These calculated values have been blurred a little, so none is exact

Calculations on a titanium–yttrium defect pair (TiHf–YHf) in hafnia [#29] with approximate HSE06 yield a binding energy (positive if they attract) (Ti_Hf(0) + Y_Hf(-1) → Ti_Hf–Y_Hf(-1)) of 0.53 eV.